Machine-learning estimates, not calculations

| formula | method | remark | work of separation [J/m²] |
|---|---|---|---|
| Fd-3m LiGa(110) on F-43m HoNiSb(110) | ML-predicted r2SCAN+rVV10 | this method failed a lab check: work of separation | 1.95 |
| Pm-3n Mo3Ga(100) on Pm-3n W(100) | ML-predicted r2SCAN+rVV10 | - | 6.44 |